Rough figures, taken from calculations and perturbed at random

approximate HSE06 run on diamond cubic Si in Fd-3m, Se on the Si site beside Al in place of one Si atom finished: binding energy with pair and constituents neutral = 1.58 eV
approximate HSE06 run on 4H-SiC, S_C-C_i pair finished: reaction energy gain for S_C(+2) + C_i(-1) → S_C–C_i(+1) = 0.8 eV
approximate HSE06 run on diamond, empty C lattice site paired with one Be atom in place of a host C atom at nearest-neighbour distance finished: fixed-charge binding energy for Be_C(0) + v_C(+1) → Be_C–v_C(+1) = 4.54 eV
approximate HSE06 run on hexagonal La2O3, extra H atom between lattice sites as a nearest neighbour of substitutional Sr on the La site finished: binding energy with the Fermi level at mid-gap = -0.14 eV
approximate HSE06 run on monoclinic HfO2, lanthanum in place of one hafnium atom paired with an extra, interstitial lithium atom finished: location of ε(+1/0) above the valence band edge = 0.82 eV
approximate HSE06 run on α-Al2O3, nearest-neighbour configuration of a single N atom replacing O and one H atom in an interstitial position finished: fixed-charge binding energy for N_O(0) + H_i(+1) → N_O–H_i(+1) = 0.69 eV
approximate HSE06 run on β-Ga2O3, In on the Ga sublattice paired with the Li_Ga substitutional defect at nearest-neighbour distance finished: stabilization energy of the pair in In_Ga(0) + Li_Ga(-1) → In_Ga–Li_Ga(-1) = -0.12 eV
approximate r2SCAN run on Ru in P63/mmc, Ge on the Ru site paired with a Ru vacancy, hcp finished: rate-limiting migration barrier (in all three dimensions) = 1.43 eV